Machine-learning estimates, not calculations

Calculations on the O_C-Sb_Si complex in 4H-SiC with ML-HSE06 (remark: shallow levels aren't counted) yield a +3/+2 charge-state transition energy above the VBM of 0.45 eV. With ML-predicted HSE06, we obtain for a complex of a Hf atom occupying an Al site and a Cr interstitial in wurtzite AlN (remark: shallow levels aren't counted) a 0/-1 level relative to the VBM of 5.14 eV. Calculations on one Li atom in an interstitial position next to N occupying one Si site in diamond cubic Si (Fd-3m) with estimated HSE06 (remark: shallow levels aren't counted) yield a transition level above valence band (+1/0) of 0.01 eV.